Surrogate-model predictions

| Formula | Method | Remark | Work of separation W<sub>sep</sub> [J/m2] |
|---|---|---|---|
| film of cubic TaN(100) on cubic La(111) | surrogate r2SCAN+rVV10 | - | 2.46 |
| P4/mmm TiAlN2(001) [rock salt (100)] on F-43m AlAs(100) | surrogate r2SCAN+rVV10 | this method failed a lab check: work of separation | 1.94 |
| P-3m1 CaZn2As2(10-11) on Pnnm OsAs2(010) | surrogate r2SCAN+rVV10 | - | 0.66 |
| film of tetragonal YPO<sub>4</sub>(100) on tetragonal ZrGeO<sub>4</sub>(112) | surrogate r2SCAN+rVV10 | - | 2.02 |